Machine-learning estimates, not calculations

Formula; Functional; Remark; Result
orthorhombic Sr2Ge (100) on hexagonal BeO (0001)A; ML-estimated r²SCAN+rVV10; -; work per unit area to separate the interface into two free surfaces 1.3 J/m²
hexagonal Sc2O2S (0001) on cubic BaZrO3 (100); ML-estimated r²SCAN+rVV10; -; work per unit area to separate the interface into two free surfaces 1.3 J/m²
cubic Fe (100) on cubic KZnF3 (100); ML-estimated r²SCAN+rVV10; this method failed a lab check: work of separation; work per unit area to separate the interface into two free surfaces 1.7 J/m²
P6/mmm NdGa2(0001) on F-43m InP(110); ML-estimated r²SCAN+rVV10; this method failed a lab check: work of separation; work per unit area to separate the interface into two free surfaces 2 J/m²
hexagonal ZrB2 (10-11) on monoclinic Pt3Si (10-1); ML-estimated r²SCAN+rVV10; -; work per unit area to separate the interface into two free surfaces 3.6 J/m²
cubic LaCd (111) on cubic SrCl2 (111); ML-estimated r²SCAN+rVV10; this method failed a lab check: work of separation; work per unit area to separate the interface into two free surfaces 0.4 J/m²
defect chalcopyrite ZnAl2Te4 (100) on rhombohedral Ba2BiSbO6 (01-12); ML-estimated r²SCAN+rVV10; -; work per unit area to separate the interface into two free surfaces 0.4 J/m²
rock-salt TbAs (100) on L12 HfIr3 (100); ML-estimated r²SCAN+rVV10; -; work per unit area to separate the interface into two free surfaces 3.8 J/m²
orthorhombic Cr3C2 (100) on cubic AlAs (100); ML-estimated r²SCAN+rVV10; this method failed a lab check: work of separation; work per unit area to separate the interface into two free surfaces 3 J/m²
trigonal Zr5Te6 (10-11) on cubic NiAl (110); ML-estimated r²SCAN+rVV10; -; work per unit area to separate the interface into two free surfaces 1 J/m²
Y (0001) on top of B-terminated ReB2 (0001) (rhenium diboride type); ML-estimated r²SCAN+rVV10; this method has passed no lab check, and failed one on pairs that react; reversible work per unit area to separate the interface into two free surfaces 3.8 J/m²
Fm-3m Au(111) on P-421m BaTe3(100); ML-estimated r²SCAN+rVV10; this method failed a lab check: work of separation; work per unit area to separate the interface into two free surfaces 0.9 J/m²
R-3m CuCrO2(11-20) on Fm-3m NaBr(100); ML-estimated r²SCAN+rVV10; -; work per unit area to separate the interface into two free surfaces 0.5 J/m²
P42/mnm MgF2(101) on P42/mnm ZnF2(101); ML-estimated r²SCAN+rVV10; -; work per unit area to separate the interface into two free surfaces 1.8 J/m²
fcc Ag (100) on rhombohedral CuRhO2 (10-14); ML-estimated r²SCAN+rVV10; this method failed a lab check: work of separation; work per unit area to separate the interface into two free surfaces 1.7 J/m²
rhombohedral PdCoO2 (01-15) on orthorhombic BaZnF4 (010); ML-estimated r²SCAN+rVV10; this method failed a lab check: work of separation; work per unit area to separate the interface into two free surfaces 0.7 J/m²